Estimates, from a fitted model

Columns: ML-estimated volume per atom [Å³ per atom]; ML-estimated enthalpy of formation ΔH_f [eV/atom]
UAl5, 18.90 -0.24
Pb2U2O7, 15.87 -2.72
K2UCrBr2O12 [P21/c], 16.53 -1.40
UCuC12O14 [P2_1], 15.08 -1.01
BaTh2Se5, 27.9 -2.11
K2PuCl4O2, 25.3 -2.26
PuRhC2, 13.49 -0.36
NiTh4N8H6, 11.19 -1.03
ScThSe3, 24.3 -1.99
U3Si4N6O10, 14.78 -2.36
ThSe2WO9, 14.13 -2.03
Sm3PaO7, 14.80 -3.88
Rb6Pu2CdBr12Cl4, 35.2 -1.93
UVSi2, 16.67 -0.53
UMoN2, 12.04 -1.13
RbNpAgS3, 25.6 -1.40